EuSr2PdO5 [P-1] by ML-r²SCAN => electronic permittivity by r2SCAN 6.61
MgTi2Pt3 [Cmmm] by ML-r²SCAN => bulk modulus 175 GPa
LiMoP2O7 [P21] by ML-r2SCAN+U (remark: without LO-TO splitting) => top optical phonon 1237 cm-1
HfGe2/Cd2SeTe(110) interface by ML-r²SCAN => interface energy 0.31 J/m²
Nd2Te4O11 [C2/c] by ML-HSE (remark: 4f levels left out) => predicted band gap 4.64 eV
LaNa(WO4)2 [P-3m1] by ML-r²SCAN => energy of formation -2.68 eV/atom
TiMo2As4 [P2/m] by ML-r²SCAN => energy of formation -0.49 eV/atom
BeHgSi2As4(100) slab [I-4], from the bulk band edges by ML-r²SCAN => ionization energy 5.14 eV